Surrogate-model predictions

crystal; symmetry; system; method; remark; result
HfO2; Pca21; La on Hf's site next to interstitial O; ML-DFT-HSE06; shallow levels aren't counted; transition level (+/-) above E_v 1.2 eV
4H-SiC; P63mc; N on Si's site next to Sb on Si's site; ML-predicted DFT-HSE06; -; pairing energy (neutral defects, positive means attraction) 1.63 eV
alpha-alumina; R-3c; (Mo_Al–Ca_Al) defect complex; estimated DFT-HSE06; shallow levels aren't counted; double acceptor level (-/2-) above E_v 6.71 eV
AlN (aluminum nitride); -; (Si_Al–P_Al) defect complex; estimated DFT-HSE06; -; pairing energy (neutral defects, positive means attraction) 1.45 eV
InGaZnO4 (IGZO); P2/m; (Si_Zn–Be_In) defect complex, ordered mixed crystal; ML-estimated DFT-HSE06; -; pairing energy (Fermi energy at the conduction band edge, positive means attraction) 0.77 eV
alpha-quartz SiO2; P3221; Ca on Si's site next to F on O's site; ML-estimated DFT-HSE06; -; pairing energy ((Ca_Si–F_O)[2+] from Ca_Si[+] + F_O[+], positive means attraction) 1.55 eV